| Compound | Theory | Remark | Work of separation [J/m²] |
|---|---|---|---|
| rhombohedral KLaTe<sub>2</sub> (11-20) on top of tetragonal platinum(II) sulfide (110) | ML-r²SCAN+rVV10 | this method failed a lab check | 1.1 |
| cubic cesium bromide (110) on top of trigonal nickel ditelluride (0001) | ML-r²SCAN+rVV10 | this method failed a lab check | 0.3 |
| R-3m PtCoO2(01-12) on I-42m NiSi3P4(101) | ML-r²SCAN+rVV10 | this method failed a lab check | 1.8 |
| monoclinic tantalum diarsenide (100) on top of rhombohedral bismuth telluride (0001) | ML-r²SCAN+rVV10 | this method failed a lab check | 0.6 |
| orthorhombic red lead (100) on top of orthorhombic Te<sub>2</sub>SO<sub>7</sub> (010) | ML-r²SCAN+rVV10 | this method failed a lab check | 0.2 |
| hexagonal Nb<sub>3</sub>S<sub>4</sub> (10-10) on top of tetragonal Ba<sub>3</sub>TiS<sub>5</sub> (001) | ML-r²SCAN+rVV10 | this method failed a lab check | 1.1 |
| P4/mmm CoPt(001) on P63/mmc BN(0001) | ML-r²SCAN+rVV10 | this method failed a lab check | 0.6 |
| hexagonal nickel antimonide (10-11) on top of cubic rubidium auride (110) | ML-r²SCAN+rVV10 | this method failed a lab check | 1.2 |
| cubic SrPd<sub>2</sub> (111) on top of CsCl-type TmTl (110), lattice match 2 | ML-r²SCAN+rVV10 | this method failed a lab check | 2.0 |
| tetragonal tin dioxide (101) on top of monoclinic SrBi<sub>2</sub>O<sub>4</sub> (100) | ML-r²SCAN+rVV10 | this method failed a lab check | 0.8 |
| fcc gold (110) on top of monoclinic arsenic trisulfide (010) | ML-r²SCAN+rVV10 | this method failed a lab check | 0.7 |
| orthorhombic magnesium tetraboride (101) on top of mullite-type Bi<sub>2</sub>Al<sub>4</sub>O<sub>9</sub> (100) | ML-r²SCAN+rVV10 | this method failed a lab check | 2.0 |
| cubic argon (100) on top of hexagonal tungsten diselenide (0001) | ML-r²SCAN+rVV10 | this method failed a lab check | 0.1 |
| tetragonal zirconium dihydride (112) on top of cubic hafnium oxide (111) | ML-r²SCAN+rVV10 | this method failed a lab check | 1.5 |
| cubic MgAg (111) on top of trigonal Ag<sub>2</sub>BaS<sub>2</sub> (0001) | ML-r²SCAN+rVV10 | this method failed a lab check | 1.5 |
| monoclinic niobium diantimonide (20-1) on top of orthorhombic SrSi<sub>6</sub>N<sub>8</sub> (100) | ML-r²SCAN+rVV10 | this method failed a lab check | 1.3 |
| C40 niobium digermanide (0001) on top of cubic ScNiBi (110) | ML-r²SCAN+rVV10 | this method failed a lab check | 2.5 |
| Fm-3m Rb2TeCl6(111) on Fm-3m CaSe(100) | ML-r²SCAN+rVV10 | this method failed a lab check | 0.3 |
| tetragonal mercuric iodide (001) on top of cubic sodium fluoride (100) | ML-r²SCAN+rVV10 | this method failed a lab check | 0.2 |
| Pmc21 InGaN2(100) [wurtzite (11-20)] on P42/mnm GeO2(101) | ML-r²SCAN+rVV10 | this method failed a lab check | 1.8 |
| tetragonal AlInAs<sub>2</sub> (001) [zincblende (100)] on top of cuprite cuprous oxide (110) | ML-r²SCAN+rVV10 | this method failed a lab check | 1.5 |
| Fd-3m LaNi2(100) on P-43m Cu3NbSe4(100) | ML-r²SCAN+rVV10 | this method failed a lab check | 1.9 |
| A15 trichromium silicide (100) on top of cubic beryllium selenide (110) | ML-r²SCAN+rVV10 | this method failed a lab check | 1.6 |
| trigonal zirconium disulfide (0001) on top of tetragonal Zr<sub>3</sub>GeO<sub>8</sub> (101) | ML-r²SCAN+rVV10 | this method failed a lab check | 0.5 |
| cubic LaMg (110) on top of silica (100) (I-42d), lattice match 2 | ML-r²SCAN+rVV10 | this method failed a lab check | 2.9 |
| P-3m1 HfS2(0001) on I23 Bi12GeO20(100) | ML-r²SCAN+rVV10 | this method failed a lab check | 0.3 |
| orthorhombic nickel monosilicide (001) on top of cubic copper niobium sulfide (110) | ML-r²SCAN+rVV10 | this method failed a lab check | 1.3 |
| tetragonal Cr<sub>5</sub>B<sub>3</sub> (112) on top of cubic silicon (100), lattice match 3 | ML-r²SCAN+rVV10 | this method failed a lab check | 4.1 |
| cubic magnesium sulfide (100) on top of tetragonal Ba<sub>2</sub>ZrO<sub>4</sub> (001) | ML-r²SCAN+rVV10 | this method failed a lab check | 0.8 |
| Ibam Ba2ZnAs2(010) on P63mc CdS(10-10), fit 2 | ML-r²SCAN+rVV10 | this method failed a lab check | 0.8 |
| trigonal tantalum hemicarbide (0001) on top of cubic aluminum antimonide (110) | ML-r²SCAN+rVV10 | this method failed a lab check | 2.7 |
| cubic barium sulfide (100) on top of cubic germanium telluride (100) | ML-r²SCAN+rVV10 | this method failed a lab check | 0.6 |